# Estimates from a network trained on simulations (not simulated directly)

We ran ML-r2SCAN+U on a (100) slab of cubic MnSnF₆ (Fm3̄m, #225) and found that its ionization potential is 7.8 eV.

When v_Cu⁰ in hexagonal CuAlO₂ (P6₃/mmc, #194) (Cu-rich) is calculated with ML-DFT-r2SCAN, the formation energy is 1.2 eV.